# Machine-learning estimates (not first-principles results)

Calculations on monolayer bismuth oxyiodide in contact with tantalum nitride (110) with ML-r2SCAN+rVV10 yield a work of separation without relaxation of 1.2 J m-2.

With ML-r2SCAN+rVV10, we obtain for monolayer tungsten disulfide in contact with ruthenium(11-20) a work of separation without relaxation of 1.8 J m-2.

Calculations on monolayer arsenene in contact with gold(100) with ML-r2SCAN+rVV10 yield a work of separation without relaxation of 1.0 J m-2.

With ML-r2SCAN+rVV10, we obtain for monolayer molybdenum ditelluride in contact with zirconium ditelluride a work of separation without relaxation of 0.3 J m-2.

With ML-r2SCAN+rVV10, we obtain for monolayer germanium selenide in contact with vanadium nitride (100) a work of separation without relaxation of 0.8 J m-2.

With ML-r2SCAN+rVV10, we obtain for monolayer titanium trisulfide in contact with lead(100) a work of separation without relaxation of 0.4 J m-2.

Calculations on monolayer hafnium disulfide in contact with lead(110) with ML-r2SCAN+rVV10 yield a work of separation without relaxation of 0.5 J m-2.

Calculations on monolayer tungsten disulfide in contact with zirconium silicon telluride with ML-r2SCAN+rVV10 yield a work of separation without relaxation of 0.3 J m-2.

With ML-r2SCAN+rVV10, we obtain for monolayer bismuth telluride in contact with magnesium(10-10) a work of separation without relaxation of 0.8 J m-2.

Calculations on monolayer molybdenum diselenide in contact with hafnium(0001) with ML-r2SCAN+rVV10 yield a work of separation without relaxation of 2.1 J m-2.

Calculations on monolayer BiOCl on Zn(0001) with ML-r2SCAN+rVV10 yield a work of separation without relaxation of 0.3 J m-2.

Calculations on monolayer h-BN in contact with Ta<sub>2</sub>Se with ML-r2SCAN+rVV10 yield a work of separation without relaxation of 0.3 J m-2.

Calculations on monolayer WSSe (S side down) in contact with iridium oxide (110) with ML-r2SCAN+rVV10 yield a work of separation without relaxation of 0.5 J m-2.

With ML-r2SCAN+rVV10, we obtain for monolayer Bi2Se3 on TiSe2 a work of separation without relaxation of 0.2 J m-2.

Calculations on monolayer WSSe (Se side down) in contact with rhodium(111) with ML-r2SCAN+rVV10 yield a work of separation without relaxation of 1.2 J m-2.

With ML-r2SCAN+rVV10, we obtain for monolayer bismuth telluride in contact with ruthenium(10-10) a work of separation without relaxation of 3.3 J m-2.

Calculations on monolayer tin disulfide in contact with niobium nitride (100) with ML-r2SCAN+rVV10 yield a work of separation without relaxation of 2.9 J m-2.

Calculations on monolayer germanium monosulfide in contact with niobium carbide (100) with ML-r2SCAN+rVV10 yield a work of separation without relaxation of 0.8 J m-2.

Calculations on monolayer bismuth oxyiodide in contact with iron(110) with ML-r2SCAN+rVV10 yield a work of separation without relaxation of 0.8 J m-2.

With ML-r2SCAN+rVV10, we obtain for monolayer tungsten disulfide in contact with indium(001) a work of separation without relaxation of 0.4 J m-2.

With ML-r2SCAN+rVV10, we obtain for monolayer Bi2Te3 on Pd(110) a work of separation without relaxation of 2.6 J m-2.

With ML-r2SCAN+rVV10, we obtain for monolayer hafnium disulfide in contact with molybdenum(110) a work of separation without relaxation of 2.1 J m-2.

Calculations on monolayer gallium selenide in contact with zirconium nitride (100) with ML-r2SCAN+rVV10 yield a work of separation without relaxation of 1.2 J m-2.

Calculations on monolayer antimony telluride in contact with rhenium(10-10) with ML-r2SCAN+rVV10 yield a work of separation without relaxation of 3.5 J m-2.

With ML-r2SCAN+rVV10, we obtain for monolayer gallium(II) sulfide in contact with molybdenum disilicide (110) a work of separation without relaxation of 0.6 J m-2.

Calculations on monolayer antimony telluride in contact with molybdenum(110) with ML-r2SCAN+rVV10 yield a work of separation without relaxation of 2.9 J m-2.

With ML-r2SCAN+rVV10, we obtain for monolayer WS2 on Cu(100) a work of separation without relaxation of 0.9 J m-2.

With ML-r2SCAN+rVV10, we obtain for monolayer molybdenum disulfide in contact with cadmium(10-10) a work of separation without relaxation of 0.4 J m-2.

Calculations on monolayer bismuth oxychloride in contact with vanadium(100) with ML-r2SCAN+rVV10 yield a work of separation without relaxation of 2.5 J m-2.

With ML-r2SCAN+rVV10, we obtain for monolayer ZrNCl on Zn(0001) a work of separation without relaxation of 0.3 J m-2.

With ML-r2SCAN+rVV10, we obtain for monolayer germanium monosulfide in contact with Td-MoTe<sub>2</sub> a work of separation without relaxation of 0.3 J m-2.